ML estimates (not first-principles results).

cubic ScAl3 intermetallic in No. 221; ML-r2SCAN meta-GGA; energy of the lowest plasmon mode: 15.5 eV
orthorhombic Ba5In2Bi6 intermetallic in No. 55; ML-r²SCAN+rVV10; energy of the lowest plasmon mode: 10.3 eV
ScGa2Au4 in Cmmm; ML-r2SCAN meta-GGA; energy of the lowest plasmon mode: 11.7 eV
Ca2Sc4Sn3Ge in P4/mmm; ML-r2SCAN meta-GGA; energy of the lowest plasmon mode: 13.4 eV
Ca3Ga9Ag2 in Immm; ML-r2SCAN meta-GGA; energy of the lowest plasmon mode: 13.1 eV
orthorhombic Y5Hf3C8 (yttrium hafnium carbide) in No. 28; ML-r2SCAN meta-GGA; energy of the lowest plasmon mode: 16.3 eV
tetragonal La2YZrNi3Sb5 in No. 115; ML-r2SCAN meta-GGA; energy of the lowest plasmon mode: 14.7 eV
tetragonal CrRu4Al3 intermetallic in No. 139; ML-r2SCAN meta-GGA; energy of the lowest plasmon mode: 22.0 eV
Ti2Fe3Al3 in Pmmm; ML-r2SCAN meta-GGA; energy of the lowest plasmon mode: 17.6 eV
Hf4Sc6Co10Sn10C5 in Pnma; ML-r2SCAN meta-GGA; energy of the lowest plasmon mode: 16.8 eV
tetragonal RhPt5Ga6 intermetallic in No. 99; ML-r2SCAN meta-GGA; energy of the lowest plasmon mode: 18.2 eV
orthorhombic TbPd2B (terbium palladium boride) in No. 62; ML-r2SCAN meta-GGA; energy of the lowest plasmon mode: 13.1 eV